Source of all values: a machine-learned model estimating the named method's output, not calculations or measurements. Some random noise has been added.

The value we adopt for the ML-HSE06 neutral-pair binding energy of InGaZnO4 (P2/m) with the Br-on-O substitution sitting right next to P on the O sublattice is about 1.4 eV.
The short answer is that the ML-r2SCAN work of separation (relaxed separated slabs minus the joined interface, per unit area, with the impurity on its preferred side) for Ru(0001) in contact with B-ended aluminium diboride-type ZrB2(0001) across an interface containing B at 0.54 monolayer coverage (remark: not checked against measurements) is about 3.5 J/m².
At the ML-r2SCAN+rVV10 level, the interfacial work of separation for the Bi(0001)/V-ended aluminium diboride-type VB2(0001) stack with a sheet density of 3.2e14 Cl atoms per cm² between the layers (remark: this method has passed no lab check, and failed one on pairs that react) is 1.17 J/m².
The ML-HSE06 prediction for the binding energy (cost of moving the two defects far apart, all species neutral) of an interstitial N atom adjacent to substitutional As on the Ge site in SiGe (F-43m) is about 1.12 eV.
This section concerns the B_i defect at the interface of ZrSi on Si(110) (remark: an idealized interface), whose segregation energy per dopant atom in ML-r2SCAN is -3.29 eV.
The predicted defect-defect binding energy for bulk 2H-WS2 with the Te_S substitutional defect sitting right next to an interstitial Zr atom (remark: all defects neutral), using ML-HSE06, is -0.1 eV.
Here the pair stabilization energy (energy saved by combining two neutral defects into a neutral complex) for a substitutional Sr atom paired with Mo occupying one Ge site at nearest-neighbour distance in germanium is given by ML-HSE06 as 2.14 eV.
What does ML-r2SCAN give for the segregation energy per atom (most stable interface position minus a position inside the semiconductor) of the Cu interstitial at the interface between C49-TiSi2 and Ge(110) (remark: an idealized interface)? -1.5 eV.
ML-HSE06 predicts the pairing energy (isolated neutral defects minus neutral pair, positive if bound) for a vacancy left by a missing Ga atom adjacent to Re substituting for In in crystalline InGaZnO4, with Ga and Zn ordered in rows to be 2.8 eV.
